Surrogate-model predictions

{"formula": "zinc-blende CdTe", "case": "1NN complex of an interstitial Mn atom with an empty Cd lattice site", "xc": "ML-HSE06", "energy released by the reaction v_Cd(0) + Mn_i(+1) → v_Cd–Mn_i(+1) [eV]": 1.14}
{"formula": "cubic Sc2O3", "sg": "Ia-3", "case": "complex of Cl in place of one O atom and Zr at a Sc site", "xc": "surrogate HSE06", "remark": "shallow levels aren't counted", "thermodynamic -1/-2 level above the valence band [eV]": 5.55}
{"formula": "TiSi2", "sg": "Fddd", "case": "vacancy-assisted La on Si sites (with V_Si), C54", "xc": "ML-r2SCAN", "hopping barrier for long-range diffusion [eV]": 2}
{"formula": "polar orthorhombic HfO2", "case": "Lu occupying one Hf site paired with Sn on the Hf sublattice at nearest-neighbour distance", "xc": "ML-HSE06", "remark": "shallow levels aren't counted", "-1/-3 thermodynamic level below the CBM [eV]": 1.29}
{"formula": "zinc-blende GaAs", "sg": "F-43m", "case": "complex of Ga on the As site and an extra, interstitial Cr atom", "xc": "ML-HSE06", "binding energy of the pair in charge state 0 [eV]": 1.49}
{"formula": "bixbyite In2O3", "sg": "Ia-3", "case": "Fe on In's site next to interstitial Ni", "xc": "surrogate HSE06", "remark": "shallow levels aren't counted", "energy of the +1/0 transition above the valence band top [eV]": 2.41}
{"formula": "zinc-blende InP", "case": "nearest-neighbour configuration of As at a site normally held by In and one As atom in place of a host In atom", "xc": "estimated HSE06", "association energy for As_In(0) + As_In(+1) → As_In–As_In(+1) [eV]": 0.36}
{"formula": "zinc-blende GaP", "sg": "F-43m", "case": "Cr_i-P_i pair", "xc": "surrogate HSE06", "neutral complex dissociation energy [eV]": 1.72}
{"formula": "litharge-type SnO", "case": "K substituting for Sn next to Mo substituting for Sn", "xc": "ML-HSE06", "association energy for K_Sn(-1) + Mo_Sn(+2) → K_Sn–Mo_Sn(+1) [eV]": 0.53}
{"formula": "ZnTe", "sg": "F-43m", "case": "Ti_Zn-Cr_i complex", "xc": "ML-predicted HSE06", "remark": "shallow levels aren't counted", "+1/0 ionization level above the VBM [eV]": 0.95}
{"formula": "3C-SiC", "case": "B_C substitutional defect immediately neighbouring one Li atom in an interstitial position", "xc": "ML-estimated HSE06", "binding energy of the pair in charge state +1 [eV]": 0.48}
{"formula": "beta-Ga2O3", "sg": "C2/m", "case": "one Li atom in an interstitial position as a nearest neighbour of interstitial H", "xc": "ML-HSE06", "remark": "shallow levels aren't counted", "ε(+2/0) − E_V [eV]": 4.06}
{"formula": "Si", "sg": "Fd-3m", "case": "vacancy-mediated In diffusion, diamond-cubic, on Si's site, paired with a vacancy of Si, charge -2", "xc": "surrogate r2SCAN", "migration barrier [eV]": 1.99}
{"formula": "HfZrO4", "sg": "Pc", "case": "complex of one Zn atom in place of a host Hf atom and an interstitial Be atom at nearest-neighbour separation, an ordered alloy", "xc": "ML-HSE06", "remark": "shallow levels aren't counted", "0/-2 level, VBM-referenced [eV]": 4.8}
{"formula": "sapphire (Al2O3)", "case": "Be on Al's site next to C on Al's site", "xc": "estimated HSE06", "binding energy for all-neutral constituents [eV]": 4.59}
{"formula": "zinc-blende AlAs", "sg": "F-43m", "case": "Si in place of one Al atom paired with substitutional Sn on the Al sublattice", "xc": "surrogate HSE06", "remark": "shallow levels aren't counted", "transition level above valence band (+2/+1) [eV]": 2}